Formula & Symmetry & Case & Theory & Work function [eV] \\
\hline
HfIrAs & P6$_{3}$mc & (10$\bar{1}$0) face & ML-r2SCAN & 4.39 \\
MgAl$_{8}$Sn$_{7}$Mo$_{42}$Pd$_{6}$ & Pmmn & (001) face & ML-r2SCAN & 4.17 \\
Mn3Al & Pmmm & (101) surface & ML-r2SCAN & 4.14 \\
Ba$_{7}$Cu$_{3}$O$_{2}$ & Cmmm & (170) face & ML-r2SCAN & 2.37 \\
Ni3In3Ge4 & Im-3m & (211) surface & ML-r2SCAN & 4.30 \\
YTi$_{2}$Fe$_{9}$ & P$\bar{6}$m2 & (10$\bar{1}$2) face & ML-r2SCAN & 3.74 \\
Y$_{2}$Sc$_{7}$In$_{3}$ & P$\bar{3}$ & (0001) face & ML-r2SCAN & 3.21 \\
Y$_{2}$MgAs$_{2}$Se & P4/nmm & (001) face & ML-r2SCAN & 4.18 \\